Estimates, from a fitted model

# ML-estimated formation enthalpy [eV/atom]; ML-estimated total thermal conductivity [W/(m K)]; ML-estimated highest phonon frequency [THz]
NdSe2 (Fm-3m): -1.8 4.4 5.93
Y2N3: -1.4 5.8 27.8
Nb3NdSe9: -1.1 1.0 8.72
LiIrBr4: -0.8 1.4 9.64
Sn0.2Ir0.8O2: -1.0 39 23.0
NaIn5Te8: -0.49 0.9 6.27
Gd2WO6 (P2/c): -3.2 2.7 25.0
WCl4: -0.9 3.7 13.0
I3LiRb2: -1.6 0.72 5.28
Cs2ErAgCl6: -2.2 0.47 8.84
MgH4(BrO)2: -1.4 1.6 82.8
NdHF10B1.96Au0.04: -3.2 1.5 55.0
Tm2Te2S: -1.8 1.3 7.60
Ti2Fe17: -0.08 20 10.1
ZnP1.7169S0.0531: -0.39 6.3 14.3
Ca3Mn2Cu13: -0.06 46 7.98
Ba3Ta2TiO9: -3.3 1.9 22.7
Mn5N3 (I4/mcm): -0.40 16 19.1
SiN: -1.2 100 29.9
SrF2(H2O)2: -2.1 1.5 88.9
Dy6Sn5Se17: -1.3 0.9 6.47
CaLa2Nd2O7: -3.7 1.6 18.2
Cu3V: 0.09 32 8.27
Ce2Co3Al9: -0.52 5.7 11.9